{"compound": "CuInO2 (10-10) surface", "space_group": "P63/mmc, hexagonal", "system": "from the bulk band edges", "method": "ML-DFT (r2SCAN)", "ionization energy [eV]": 5.17}
{"compound": "SrRuO4 (100) surface", "space_group": "C2/c, monoclinic", "system": "from the bulk band edges", "method": "ML-hybrid DFT (HSE06)", "ionization energy [eV]": 6.44}
{"compound": "Rb3GaAs2", "space_group": "P21/c", "system": "(001) surface, from the bulk band edges", "method": "ML-hybrid DFT (HSE06)", "ionization energy [eV]": 2.56}
{"compound": "Ca2NCl", "space_group": "R-3m", "system": "(0001) surface, from the bulk band edges", "method": "ML-hybrid DFT (HSE06)", "ionization energy [eV]": 6.01}
{"compound": "CaZrTi2O7 (01-1) surface", "space_group": "P-1, triclinic", "system": "from the bulk band edges", "method": "ML-hybrid DFT (HSE06)", "ionization energy [eV]": 8.01}
{"compound": "Rb3BaIn2Hf2SbO12", "space_group": "P3m1", "system": "(01-12) surface, from the bulk band edges", "method": "ML-hybrid DFT (HSE06)", "ionization energy [eV]": 6.05}
{"compound": "FrH (100) surface", "space_group": "Fm-3m, cubic", "system": "from the bulk band edges", "method": "ML-r2SCAN+rVV10", "ionization energy [eV]": 3.24}
{"compound": "Ba2Bi2O2Se3 (0001) surface", "space_group": "P3m1, trigonal", "system": "from the bulk band edges", "method": "ML-r2SCAN+rVV10", "ionization energy [eV]": 5.33}
{"compound": "LiAl(SeO4)2", "space_group": "P-3m1", "system": "(0001) surface, from the bulk band edges", "method": "ML-DFT (r2SCAN)", "ionization energy [eV]": 7.67}
{"compound": "BaTeS2O8", "space_group": "Cmcm", "system": "(150) surface, from the bulk band edges", "method": "ML-DFT (r2SCAN)", "ionization energy [eV]": 7.38}
{"compound": "Ba3SrNb2O9 (01-12) surface", "space_group": "P-3m1, trigonal", "system": "from the bulk band edges", "method": "ML-DFT (r2SCAN)", "ionization energy [eV]": 5.32}
{"compound": "Ca2Bi2O2Se3 (20-1) surface", "space_group": "C2/m, monoclinic", "system": "from the bulk band edges", "method": "ML-hybrid DFT (HSE06)", "ionization energy [eV]": 4.99}